Values estimated by a neural network for real and hypothetical materials (not calculations).

ZrSe₂ monolayer on an Ir (100) electrode by ML-r2SCAN+rVV10 → W_ad (unrelaxed) 1.8 J/m2
Ba14Sr4Ca2Al2Rh in P4/mmm by ML-r2SCAN → modulus of rigidity (G) 7 GPa
MnCu₃Re₈O₃₂ in R3c by ML-r2SCAN+U+rVV10 → m_h 20 m_0
Cs₁₀KRb₅H₁₆ in Cmm2 by ML-r2SCAN+rVV10 → average electron effective mass 0.7 m_0
CsTeSe3 in P21/c, (10-2) surface by ML-r2SCAN+rVV10 → VBM depth below vacuum 4.2 eV
fluorite-type cobalt difluoride(111), from the bulk band edges by ML-HSE06 → VBM depth below vacuum 8.2 eV
copper iron diselenide (CuFeSe₂) in P4̄2m by ML-HSE06 → high-frequency relative permittivity 10
Na₂TaAgTe₄ in P1̄ by ML-r2SCAN → modulus of rigidity (G) 5 GPa
BaRh₄Sn₂Sb₁₀ in C2/m by ML-r2SCAN+rVV10 → bulk modulus B 91 GPa
MoAl₅(101̄4) in R3̄c by ML-r2SCAN → work function Φ 4.2 eV
melt-quenched amorphous Si–Te (31 at.% Si and 69 at.% Te) by ML-r2SCAN+D3 (remark: a learned potential made the glass) → formation energy per atom (ΔE_f) 0.0 eV per atom
melt-quenched amorphous Nb₀.₄₃Ta₀.₄Ba₀.₁₇Ox by ML-r2SCAN+rVV10 (remark: a learned potential made the glass) → Young's modulus (Y) 67 GPa